monoclinic CrHfSbO6 in P21/c | ML-r²SCAN+U | energy of formation -2.62 eV/atom
Be8Hf9Te8 in Pmm2, (021) surface | ML-r²SCAN+rVV10 | work function 4.06 eV
La2NdGaO7 in P3m1 | ML-r2SCAN meta-GGA | mean lattice thermal conductivity with one isotope of each element at 300 K by the Boltzmann equation in r2SCAN 2.61 W/(m K)
orthorhombic CsMg2Zn2P3 in Pmmm, P_i defect, at the allowed chemical potentials that minimize its formation energy | ML-r²SCAN+rVV10 with HSE06 band edges (remark: further charges may be stable) | formation energy with Fermi level in mid gap 1.87 eV
monoclinic Rb2Dy4Mg3GeS9 in C2/m | ML-r2SCAN meta-GGA | bulk modulus 47.9 GPa
In0.51Ga0.22As0.27 glass | ML-r²SCAN+rVV10 (remark: a learned potential made the glass) | density 6.41 g/cm³
junction between Si0.75Ge0.125Sn0.125 and GaAs, coherently strained to (001)-oriented Si0.6875Ge0.3125 | ML-HSE06 + spin-orbit coupling (remark: this method failed a lab check) | electron barrier from the first layer into the second 0.31 eV
TiAl(101) deposited on scheelite-type CaWO4(001) | ML-r²SCAN+rVV10 with HSE06 band edges | electron barrier 0.98 eV
β-Al1.25In0.5Ga0.25O3/β-Al0.5In0.5GaO3 on β-Al0.5Ga1.5O3(010) | an ML model of a dielectric-dependent hybrid + spin-orbit coupling (remark: this method failed a lab check) | hole barrier from the first layer into the second -0.35 eV
GaP(110) covered by PtS(101) | ML-r²SCAN+rVV10 (remark: this method failed a lab check) | work of separation 1.20 J/m²
triclinic Bi4MgO8 in P1 | ML-r2SCAN meta-GGA | predicted band gap 1.21 eV
orthorhombic sodium metagermanate in P212121, V_Na[0] defect, Na-rich chemical potentials | ML-r2SCAN meta-GGA | defect formation energy 4.73 eV
SrPd2(110) contact to KNdS2(10-14) | ML-r²SCAN+rVV10 with HSE06 band edges (remark: this method failed a lab check; 4f levels left out) | electron barrier 0.62 eV
Fe0.69Co0.2Zr0.11 glass | ML-r2SCAN meta-GGA (remark: a learned potential made the glass; the modulus is about 15% above a fully relaxed glass's) | Young's modulus 139 GPa
cubic SrNi3Se4 in Pm-3n, (110) face | ML-r2SCAN meta-GGA | work function 4.52 eV
tetragonal TbOs2Si2 in I4/mmm | ML-r2SCAN meta-GGA | plasma frequency 4.88 eV
Ba2HfS4(001) covered by NdSF(001) | ML-r²SCAN+rVV10 (remark: this method failed a lab check) | work of separation 0.64 J/m²
junction between In0.125Al0.5Ga0.375N and Ga0.75Al0.25N, coherently strained to (0001)-oriented In0.125Al0.875N | ML-HSE06 + spin-orbit coupling (remark: this method failed a lab check) | hole barrier from the first layer into the second 0.02 eV
C10H8BrN3O2 in P-1 | ML-HSE06 with spin-orbit coupling where it matters, over all directions | mean electron mass 5.9 m_e
4H-SiC covered by amorphous Hf0.9La0.1O1.95 | ML-r²SCAN with hybrid band edges (remark: a learned potential made the glass; this method failed a lab check) | electron barrier 0.83 eV
LuGa24P7Se48 in Cm | ML-r²SCAN+D4 | energy of formation -0.54 eV/atom
rhombohedral Bi2Te2S in R-3m | ML-r²SCAN+rVV10 | shear modulus 18.5 GPa
Re(0001)/ML phosphorene junction | ML-r²SCAN+rVV10 with HSE06 band edges (remark: this method failed a lab check) | electron barrier 0.54 eV
BaNiSi2 in Cmcm, (310) surface | ML-r2SCAN meta-GGA | surface energy 0.76 J/m2